crystal; symmetry; theory; result
Sc6Bi2O; #225; ML-DFT (r2SCAN); average linear thermal expansion coefficient at room temperature 14.1 ×10⁻⁶ K⁻¹
ordered MgTe0.75Se0.25; #40; ML-r2SCAN+rVV10; average linear thermal expansion coefficient at room temperature 5.5 ×10⁻⁶ K⁻¹
Na3Cu3Ag7I4F12; #166; ML-r2SCAN, quasi-harmonic to first order; mean linear thermal expansion coefficient at room temperature from r2SCAN 25.6 ×10⁻⁶ K⁻¹
TbCo3B2; #191; ML-r2SCAN, quasi-harmonic to first order; mean linear thermal expansion coefficient at room temperature from r2SCAN 8.7 ×10⁻⁶ K⁻¹
CuPdAu4F16; #97; ML-r2SCAN, quasi-harmonic to first order; mean linear thermal expansion coefficient at room temperature from r2SCAN 17.9 ×10⁻⁶ K⁻¹
Y3MgONSe3; #11; ML-r2SCAN, quasi-harmonic to first order; mean linear thermal expansion coefficient at room temperature from r2SCAN 10.5 ×10⁻⁶ K⁻¹
Nd2TiBi4SO10; #146; ML-DFT (r2SCAN); average linear thermal expansion coefficient at room temperature 8.9 ×10⁻⁶ K⁻¹
Sc2Ir3Ga; #164; ML-r2SCAN, quasi-harmonic to first order; mean linear thermal expansion coefficient at room temperature from r2SCAN 8.3 ×10⁻⁶ K⁻¹
Sr4Si3Sb12; #55; ML-r2SCAN+rVV10, quasi-harmonic to first order; mean linear thermal expansion coefficient at room temperature from r2SCAN 14.4 ×10⁻⁶ K⁻¹
Y2MgTiN; P4/mmm; ML-r2SCAN, quasi-harmonic to first order; mean linear thermal expansion coefficient at room temperature from r2SCAN 8.6 ×10⁻⁶ K⁻¹
GaFe2Cu13Ni3Ru; #123; ML-DFT (r2SCAN); average linear thermal expansion coefficient at room temperature 13.2 ×10⁻⁶ K⁻¹
FeInTe3; #75; ML-r2SCAN, quasi-harmonic to first order; mean linear thermal expansion coefficient at room temperature from r2SCAN 12.1 ×10⁻⁶ K⁻¹
Ta4Os2N; #227; ML-r2SCAN, quasi-harmonic to first order; mean linear thermal expansion coefficient at room temperature from r2SCAN 5.7 ×10⁻⁶ K⁻¹
GdAgO2; #194; ML-r2SCAN, quasi-harmonic to first order; mean linear thermal expansion coefficient at room temperature from r2SCAN 3.4 ×10⁻⁶ K⁻¹
Ba3GeO4; Pmn21; ML-DFT (r2SCAN); average linear thermal expansion coefficient at room temperature 14.7 ×10⁻⁶ K⁻¹
SiBi; #221; ML-r2SCAN, quasi-harmonic to first order; mean linear thermal expansion coefficient at room temperature from r2SCAN 19.4 ×10⁻⁶ K⁻¹
Cr7Ge; #10; ML-r2SCAN, quasi-harmonic to first order; mean linear thermal expansion coefficient at room temperature from r2SCAN 13.2 ×10⁻⁶ K⁻¹
Ni3Sn; #221; ML-DFT (r2SCAN); average linear thermal expansion coefficient at room temperature 12.4 ×10⁻⁶ K⁻¹
InIr; #156; ML-DFT (r2SCAN); average linear thermal expansion coefficient at room temperature 9.2 ×10⁻⁶ K⁻¹
Be2SiCN4; #121; ML-r2SCAN, quasi-harmonic to first order; mean linear thermal expansion coefficient at room temperature from r2SCAN 3.4 ×10⁻⁶ K⁻¹
Mg4PdCu3; #123; ML-r2SCAN, quasi-harmonic to first order; mean linear thermal expansion coefficient at room temperature from r2SCAN 18.6 ×10⁻⁶ K⁻¹
TiW3C4; R3m; ML-r2SCAN, quasi-harmonic to first order; mean linear thermal expansion coefficient at room temperature from r2SCAN 4.3 ×10⁻⁶ K⁻¹
ZrTiN2; Pmm2; ML-DFT (r2SCAN); average linear thermal expansion coefficient at room temperature 6.5 ×10⁻⁶ K⁻¹
CaLaYPo4; #8; ML-r2SCAN, quasi-harmonic to first order; mean linear thermal expansion coefficient at room temperature from r2SCAN 14.3 ×10⁻⁶ K⁻¹